Throughout this document, values are a machine-learned model's estimates of what the named functional would produce, not calculations or measurements. Some random noise has been added.

Next is a P–P defect pair (PSe–PW) in 2H-tungsten diselenide, where ML-HSE06 hybrid DFT puts the complex binding energy (neutral pair from neutral constituents, positive means attraction) at about 0.3 eV.
We consider substitutional In on the Si site at the plane of contact between V3Pd and Si (110) (remark: an idealized interface), for which the ML-r2SCAN meta-GGA segregation energy (best interface site versus semiconductor bulk, negative values favour pile-up) is -1.8 eV.
For one P atom in place of a host Ge atom at the FeGe/Ge (100) interface (remark: an idealized interface), the interfacial dopant segregation energy at the ML-r2SCAN meta-GGA level of theory is -2.0 eV.
The value we adopt for the ML-HSE06 hybrid DFT interstitial detachment energy (cost of moving the added interstitial far from the cluster, all species neutral) of one O atom in an interstitial position held at a complex of one vacancy and one Be on adjoining lattice sites in diamond cubic Si (Fd-3m, no. 227) is 2.6 eV.
Our ML-HSE06 hybrid DFT estimate of the E_b for neutral defects (energy cost of separating the pair) for a pair made of the N interstitial and an In atom occupying a W lattice site in 2H-WSe2 (P6_3/mmc) is 0.91 eV.
The short answer is that the ML-HSE06 hybrid DFT E$_{bind}$ for neutral defects (positive if bound) for Ba on Si's site next to interstitial Pd in zinc-blende SiGe (F-43m, an ordered alloy) is 2.5 eV.
The ML-HSE06 hybrid DFT prediction for the binding energy (positive if they attract) (between neutral defects) of a defect pair of substitutional manganese and substitutional molybdenum in Si-I is 2.0 eV.
Going by ML-r2SCAN meta-GGA, the bulk-to-interface transfer energy (dopant energy at the best interface site minus that in the semiconductor) for a single Ag interstitial at the interface that Si (110) forms with Gd3Si5 (remark: an idealized interface) should be about -2.3 eV.
